1. triclinic Si18S35 (P1): ML-r2SCAN hole mass 6.7 m_e
2. monoclinic ZrLiKS3 (P21/m): ML-r2SCAN hole mass 1.22 m_e
3. AgCd3Hf3F20 (P63/m): ML-r2SCAN hole mass 4.0 m_e
4. rhombohedral MnHgCl4 (R-3m): ML-r²SCAN+U+rVV10 hole mass 3.00 m_e
5. ZnCN2 (I-4m2): ML-r2SCAN hole mass 1.30 m_e
6. orthorhombic AgNa2CsBr4 (Cmcm): ML-r²SCAN+rVV10 hole mass 2.52 m_e
7. triclinic Na2Ba2GeTeO8 (P-1): ML-r2SCAN hole mass 8.4 m_e
8. monoclinic B4Sb2O11 (P21/c): ML-r2SCAN hole mass 6.0 m_e
9. monoclinic Ag2VSr2Br6F8 (C2/c): ML-r2SCAN hole mass 2.63 m_e
10. monoclinic Zn2GaO6As (C2/c): ML-r2SCAN hole mass 3.6 m_e
11. hexagonal Cu6LuSrGe4N9 (P63mc): ML-r2SCAN hole mass 2.07 m_e
12. rhombohedral Bi7LuGe6O24 (R3): ML-r2SCAN hole mass 7.7 m_e
13. orthorhombic Mg3Sr2O5 (Pmm2): ML-r2SCAN hole mass 1.75 m_e
14. trigonal AlAgSrF6 (P-31c): ML-r2SCAN hole mass 17.7 m_e
15. ZnScNb2N5 (Cmcm): ML-r2SCAN hole mass 0.72 m_e
16. trigonal CrZnKF6 (P-31c): ML-r²SCAN+U hole mass 40 m_e